At the ML-r2SCAN and r2SCAN+rVV10 level, Ga2AlS3 [C2/m, No. 12] shows an electronic dipole polarizability of 19.5 Å³ per formula unit.

At the ML-HSE06 level, K2Al2O3F2 [C2/m] shows an electronic dipole polarizability of 9.1 Å³ per formula unit.

At the ML-r2SCAN level, Ra3SiSb4O15 [P3m1, No. 156] shows an electronic dipole polarizability of 39.8 Å³ per formula unit.

At the ML-HSE06 level, SnPdF4 [I4/mcm] shows an electronic dipole polarizability of 9.0 Å³ per formula unit.